Machine-learning estimates, not calculations

When a Ti₃Se₄(101̄0)/LaPb₃(110) junction is calculated with estimated r2SCAN+rVV10, the ideal work of separation is 1.31 J/m^2. We ran estimated r2SCAN+rVV10 on a Nb₃S₄(112̄0)/ThO₂(110) junction (remark: this method failed a lab check: work of separation) and found that its ideal work of separation is 0.72 J/m^2. When a Co₂FeSi(110)/rhombohedral MoS₂(0001) junction is calculated with estimated r2SCAN+rVV10 (remark: this method failed a lab check: work of separation), the ideal work of separation is 1.01 J/m^2. When I41/a SrMoO4(001) on R-3c NdAlO3(01-12) is calculated with estimated r2SCAN+rVV10, the ideal work of separation is 1.37 J/m^2.